At the ML-HSE06+SOC level, the InAsP (P fraction 0.875)/Al$_{0.5}$Ga$_{0.5}$As$_{0.5625}$Sb$_{0.4375}$ interface (substrate: AlP(001)) (remark: this method failed a lab check) shows a valence-band offset (InAs$_{0.125}$P$_{0.875}$ minus Al$_{0.5}$Ga$_{0.5}$As$_{0.5625}$Sb$_{0.4375}$) of -0.61 eV.

According to ML-HSE06+SOC, In0.0625Al0.9375N/In0.125Al0.5Ga0.375N on Al0.1875Ga0.8125N(0001) (remark: this method failed a lab check) has a valence-band offset (In$_{0.0625}$Al$_{0.9375}$N minus In$_{0.125}$Al$_{0.5}$Ga$_{0.375}$N) of -0.40 eV.

According to ML-HSE06+SOC, the InAlAs (In fraction 0.625)/In$_{0.0625}$Al$_{0.6875}$Ga$_{0.25}$As$_{0.1875}$Sb$_{0.8125}$ interface (substrate: In$_{0.75}$Al$_{0.25}$As(001)) (remark: this method failed a lab check) has a valence-band offset (In$_{0.625}$Al$_{0.375}$As minus In$_{0.0625}$Al$_{0.6875}$Ga$_{0.25}$As$_{0.1875}$Sb$_{0.8125}$) of -0.53 eV.

According to ML-HSE06+SOC, InAs/In0.875Al0.125As0.3125P0.6875 on GaAs(001) (remark: this method failed a lab check) has a valence-band offset (InAs minus In$_{0.875}$Al$_{0.125}$As$_{0.3125}$P$_{0.6875}$) of 0.51 eV.

According to ML-HSE06+SOC, In0.5Ga0.5P/In0.6875Al0.3125As on InP(001) (remark: this method failed a lab check) has a valence-band offset (In$_{0.5}$Ga$_{0.5}$P minus In$_{0.6875}$Al$_{0.3125}$As) of -0.15 eV.

According to ML-HSE06+SOC, GaSb/In0.5625Al0.4375As0.75Sb0.25 on AlAs0.55Sb0.45(001) (remark: this method failed a lab check) has a valence-band offset (GaSb minus In$_{0.5625}$Al$_{0.4375}$As$_{0.75}$Sb$_{0.25}$) of 0.72 eV.

According to ML-HSE06+SOC, the AlSb/In$_{0.1875}$Al$_{0.8125}$As$_{0.125}$Sb$_{0.875}$ interface (substrate: GaSb(110)) (remark: this method failed a lab check) has a valence-band offset (AlSb minus In$_{0.1875}$Al$_{0.8125}$As$_{0.125}$Sb$_{0.875}$) of -0.04 eV.

According to ML-HSE06+SOC, the InGaP (In fraction 0.6875)/AlAsSb (Sb fraction 0.75) interface (substrate: GaAs(110)) (remark: this method failed a lab check) has a valence-band offset (In$_{0.6875}$Ga$_{0.3125}$P minus AlAs$_{0.25}$Sb$_{0.75}$) of -0.90 eV.

According to ML-HSE06+SOC, the InGaP (In fraction 0.5625)/MgSe interface (substrate: In$_{0.25}$Al$_{0.75}$As(001)) (remark: this method failed a lab check) has a valence-band offset (In$_{0.5625}$Ga$_{0.4375}$P minus MgSe) of 1.37 eV.

At the ML-HSE06+SOC level, In0.125Ga0.875As/Si0.9375Ge0.0625 on GaAs(110) (remark: this method failed a lab check) shows a valence-band offset (In$_{0.125}$Ga$_{0.875}$As minus Si$_{0.9375}$Ge$_{0.0625}$) of 0.11 eV.

According to ML-HSE06+SOC, the In$_{0.3125}$Ga$_{0.6875}$As$_{0.3125}$Sb$_{0.6875}$/InGaP (In fraction 0.4375) interface (substrate: GaSb(001)) (remark: this method failed a lab check) has a valence-band offset (In$_{0.3125}$Ga$_{0.6875}$As$_{0.3125}$Sb$_{0.6875}$ minus In$_{0.4375}$Ga$_{0.5625}$P) of 0.48 eV.

According to ML-HSE06+SOC, the In$_{0.5}$Ga$_{0.5}$As$_{0.25}$P$_{0.75}$/SiGe (Ge fraction 0.25) interface (substrate: Si$_{0.75}$Ge$_{0.25}$(110)) (remark: this method failed a lab check) has a valence-band offset (In$_{0.5}$Ga$_{0.5}$As$_{0.25}$P$_{0.75}$ minus Si$_{0.75}$Ge$_{0.25}$) of 0.02 eV.